Ge(110) covered by SnO₂(100), fit 2 by ML-r2SCAN+rVV10 with HSE06 band edges → valence-band offset (SnO₂ minus Ge) -3.3 eV